Machine-learning estimates, not calculations

| Formula | Method | Remark | Ideal work of separation (W_sep) [J/m^2] |
|---|---|---|---|
| Pd₂Si(112̄1) [P6̄2m] on top of WS₂(0001) [P6₃/mmc] | ML-predicted r²SCAN+rVV10 | this method failed a lab check: work of separation | 0.58 |
| I4/mmm TiGa3(001) on Im-3m Nb(110) | ML-predicted r²SCAN+rVV10 | - | 4.08 |
| PtSn(101̄1) [P6₃/mmc] on top of NiMnSb(100) [F4̄3m] | ML-predicted r²SCAN+rVV10 | - | 2.95 |
| TaB₂(101̄1) [P6/mmm] on top of SrCaSi(100) [Pnma] | ML-predicted r²SCAN+rVV10 | this method failed a lab check: work of separation | 1.29 |